YSbTeO6 in P-31c was studied in ML-r2SCAN, where its longitudinal sound speed equals 6.08 km/s.

AuIr21Co3Cr3 in Imm2 was studied in ML-r2SCAN, where its interband ε2 (2 eV) equals 40.3.